Estimates, from a fitted model

ML-estimated band gap [eV]:
orthorhombic CsYCdS3 (Cmcm) | 3.25
Rb2SI6 | 1.51
CsTb2Ag3S5 | 2.30
Li2Ba0.94Cd0.06GeS4 | 3.55
BaZnTeF | 2.19
Na2ZnGe2Se5.9S0.1 | 2.38
Sb2Se1.4Te1.6 | 0.36
RbCd0.25Co0.75As3O6 | 2.75
CoAg10As3S14 | 1.53
PH6SiN3F6 | 7.83
SrNa2Cu(PO4)2 | 3.08
Zn0.36Fe0.64O | 2.11
Cu5.94Mg0.06Ge6O24H12 | 3.67
CsPS3 | 3.03
RbEr2Cl7 | 6.40
CaBaSeF | 2.83